Estimates, from a fitted model

# ML-estimated band gap [eV]; ML-estimated atomic volume [Å³]; ML-estimated bulk modulus B [gigapascals]; ML-estimated Debye temperature θ_D [K]; ML-estimated static dielectric constant
InNaS₄Si = 3.3 24.2 26.0 230 8.5
CuTi2(ON)2 = 0.9 10.95 173 540 26.8
AuRbS₃Sn = 2.4 28.0 17.2 140 10.6
Cr2Cl2Se5 = 0.9 22.6 28.0 210 9.7
Ag₃NaTe₄Ti = 1.3 29.8 25.4 130 9.0
Al₂Bi₂Cl₈Li₂S₃ = 2.6 24.7 24.5 210 14.1
As₂GeNa₂S₆ = 2.2 23.5 21.4 230 12.6
Mg₀.₀₂Ga₁.₉₈O₃ = 5.0 10.42 187 560 11.0